ML estimates for known or invented materials:

TiV2O6 (space group Pmn21)
functional: ML-r2SCAN
E_ZPE: 73.3 meV/atom

SrGaAlO4 (space group C2)
functional: ML-r2SCAN
E_ZPE: 71.3 meV/atom

Rb4PbCl6 (space group R-3c)
functional: ML-r2SCAN+rVV10
E_ZPE: 18.2 meV/atom

AgSiF4 (space group P21/c)
functional: ML-r2SCAN+U
E_ZPE: 63.4 meV/atom

MgCo4NiO8 (space group Fd-3m)
functional: ML-r2SCAN+U
E_ZPE: 82 meV/atom

RbSmSe2 (space group R-3m)
functional: ML-r2SCAN+rVV10
E_ZPE: 20.6 meV/atom

K3Cu(CO)4 (space group R3c)
functional: ML-r2SCAN
E_ZPE: 83 meV/atom

Ca2PtH4 (space group Pmmn)
functional: ML-r2SCAN+rVV10
E_ZPE: 114 meV/atom

CuMgO2 (space group C2/m)
functional: ML-r2SCAN+U
E_ZPE: 65.1 meV/atom

SiC2N6H12F6 (space group C2/m)
functional: ML-r2SCAN+rVV10
E_ZPE: 204 meV/atom

Ge2Sb2S5 (space group P-3m1)
functional: ML-r2SCAN+rVV10
E_ZPE: 28.9 meV/atom

AgVF6 (space group P-1)
functional: ML-r2SCAN
E_ZPE: 52.2 meV/atom

Ga7O10 (space group R32)
functional: ML-r2SCAN+rVV10
E_ZPE: 70.7 meV/atom

Sr3La9Sn44 (space group Immm)
functional: ML-r2SCAN
E_ZPE: 15.7 meV/atom

BaAl22GaAg2Pd2 (space group Fd-3m)
functional: ML-r2SCAN
E_ZPE: 38.9 meV/atom

BaTeO3 (space group Pnma)
functional: ML-r2SCAN
E_ZPE: 51.3 meV/atom